Estimated by a model fitted to DFT

compound, case, method, result
wurtzite AlN, nearest-neighbour pair of a single B atom replacing Al and one I atom in place of a host N atom, surrogate HSE06, pair binding energy (B_Al(0) + I_N(+2) → B_Al–I_N(+2)) 1.39 eV
wurtzite GaN, substitutional Si on the N site paired with As at a site normally held by N at nearest-neighbour distance, estimated HSE06, binding energy of the 0 complex 0.56 eV
diamond, Na interstitial next to a single B atom replacing C, surrogate HSE06, binding energy for B_C(-1) + Na_i(+1) → B_C–Na_i(0) 1.25 eV
4H-SiC, nearest-neighbor pair of scandium replacing a carbon atom and germanium on the silicon site, estimated HSE06, binding energy (positive if they attract) (Fermi level at mid-gap) 0.21 eV
monoclinic HfO2, substitutional Lu on the Hf site and the As-on-O substitution side by side, ML-predicted HSE06, "complex binding energy, As_O(-1) + Lu_Hf(-1) → As_O–Lu_Hf(-2) -0.22 eV"
zinc-blende ZnTe, complex of F in place of one Te atom and substitutional Si on the Te sublattice, estimated HSE06, neutral binding energy 1.27 eV
beta-Si3N4, complex of a C atom occupying a N site and C replacing a Si atom, ML-HSE06, pair binding energy (C_N(+1) + C_Si(0) → C_N–C_Si(+1)) 2.2 eV
zinc-blende InP, interstitial Li atom directly beside substitutional As on the In site, ML-predicted HSE06, neutral-state association energy 0.38 eV